Surrogate-model predictions

Q: What does ML-r2SCAN+rVV10 give for rhombohedral Sb(0001)/hexagonal CaAgAs(10-10) (remark: this method failed a lab check: work of separation)?
A: The ideal work of separation is 0.87 J/m².

Q: What does ML-r2SCAN+rVV10 give for rhombohedral Bi$_{2}$Te$_{3}$(0001)/orthorhombic Sb$_{2}$S$_{3}$(100)?
A: The ideal work of separation is 0.2 J/m².

Task: estimate the ML-r2SCAN+rVV10 result for trigonal SrZn$_{2}$P$_{2}$(0001)/trigonal Ge$_{2}$Sb$_{2}$Te$_{5}$(0001).
Answer: ideal work of separation 0.5 J/m²

Task: estimate the ML-r2SCAN+rVV10 result for tetragonal TaAs(103)/orthorhombic SrSn(010).
Answer: ideal work of separation 1.09 J/m²